Rough figures, taken from calculations and perturbed at random.

Question: For Ga hopping between interstitial positions in hexagonal La2O3 (+3 charge state) (remark: The lowest form's or the saddle's largest moves, in the smaller cell and then in HSE06, add up to over 0.8 Å, so HSE06's value is less sure), what is the migration barrier (within the (0 0 1) plane) in approximate DFT-HSE06? Answer: 1.0 eV.
Turning to the 6H-SiC(000-1)–TaRh3 interface (remark: this method failed its lab check), the approximate r2SCAN with HSE06 band edges hole barrier amounts to about 2.56 eV.
For Y3Nb in contact with a-SiO2 (remark: a learned potential made the glass), the approximate DFT-r2SCAN unrelaxed work of separation is about 3.6 J/m².
The approximate DFT-r2SCAN result for the lowest energy found relative to the nearest pair (charge 0, 3.23 Å apart) of Al on Ga's site next to P on N's site in wurtzite GaN (P63mc) is about 0.0 eV.
We report the approximate DFT-r2SCAN migration barrier (in all three dimensions) for Sn hopping between interstitial positions in bixbyite Y2O3 (neutral) (remark: The lowest form's or the saddle's largest moves, in the smaller cell and then in HSE06, add up to over 0.8 Å, so HSE06's value is less sure) as 1.4 eV.
For the electron barrier from the first layer into the second for β-Al0.75Ga1.25O3/β-Al1.5In0.25Ga0.25O3 on β-Al1.5In0.25Ga0.25O3(001), the approximate dielectric-dependent hybrid + spin-orbit coupling value is 0.4 eV.
The approximate DFT-r2SCAN prediction for the binding energy (positive if they attract) (Al_Zn(+1) + Sn_Zn(+2) → Al_Zn–Sn_Zn(+3)) of a pair made of a Sn substitutional on Zn and an Al substitutional on Zn (SnZn–AlZn) in wurtzite ZnO is -0.27 eV.
When an Ag(111) contact to ML GaTe is treated with approximate r2SCAN+rVV10, the unrelaxed work of separation is 0.97 J/m².
Approximate DFT-HSE06 puts the binding energy (positive if they attract) (Fermi level at mid-gap) for a pair made of an In substitutional on Cd and a Ga substitutional on Cd (InCd–GaCd) in zincblende CdTe at -0.3 eV.
Based on approximate DFT-r2SCAN, the free energy of segregation to grain boundaries for Co with In in solid solution (800 K) is estimated at -0.88 eV.
[approximate HSE06 + spin-orbit coupling] The shift of the electron barrier for selenium substituted for silicon at site 3 (next to 3 Ti and 3 Si) in atomic layer 1 of wide sample 4 of an amorphous Ti0.50Si0.50 contact on silicon is about 0.0 eV.
Based on approximate PBE0, the transition level above valence band (+5/+4) for a pair made of a N substitutional on O and a Mg substitutional on Zn (NO–MgZn) in Ga1 In1 O4 Zn1 (P2/m, no. 10, long-range-ordered alloy) (remark: Mg_Zn–N_O(+5) has rearranged away from the named sites; Mg_Zn–N_O(+5) may not be converged; Mg_Zn–N_O(+4) has rearranged away from the named sites; Mg_Zn–N_O(+4) may not be converged) is estimated at 0.7 eV.
Our approximate DFT-HSE06 estimate of the metastable transition level above valence band (-2/-3) for a pair made of antisite Ga on the Sb sublattice and a Be substitutional on Ga (GaSb–BeGa) in GaSb-I is about 0.59 eV.
For interfacial As-site S in the In0.5Al0.5As/In0.5Ga0.5As(001) heterostructure (1.44 x 10^14 cm^-2), approximate DFT-r2SCAN gives the energy relative to the main interface site (in place of As, in the interior of In0.5Ga0.5As) as about -0.01 eV.
Evaluating the shift of the electron barrier for the B-doped a-Ti0.50Si0.50/Si contact (wide-cell sample 1, dopant on Si site 1 in plane 3, with 4 Si neighbors) with approximate r2SCAN (Ansatz, on VASP's structure) gives 0.02 eV.
The table lists the approximate DFT-HSE06 binding energy (positive if they attract) (between neutral defects) for Hf on Si's site next to a vacancy of O in alpha-quartz SiO2 (P3221) as about -0.46 eV.
Modelling a pair made of a substitutional N dopant and a substitutional Ga dopant (NSi–GaSi) in diamond cubic Si with approximate DFT-HSE06, one finds that the binding energy (positive if they attract) (between neutral defects) is about 1.8 eV.
